Estimates, from a fitted model

# ML-estimated volume modulus [GPa]; ML-estimated melting temperature [K]
Se2Bi2O (P4/nmm), 62 996
AsRu2, 220 1643